These calculated values have been blurred a little, so none is exact

| Formula | Symmetry | Case | Functional | Remark | Result |
|---|---|---|---|---|---|
| GaN | - | (As_{N}–P_{N}) defect complex | approximate hybrid DFT (HSE06) | - | E_bind (> 0 is attractive) for (As_{N}-P_{N})^0 formed from As_{N}^0 + P_{N}^0 -0.11 eV |
| α-Al2O3 | No. 167 | (Mg_{Al}–Cu_{i}) defect complex | approximate hybrid DFT (HSE06) | the host may rearrange around Mg_Al–Cu_i(-2); Mg_Al–Cu_i can rearrange into a lower defect; the host may rearrange around Cu_i(-1) | E_bind (> 0 is attractive) for (Mg_{Al}-Cu_{i})^-2 formed from Mg_{Al}^-1 + Cu_{i}^-1 0.38 eV |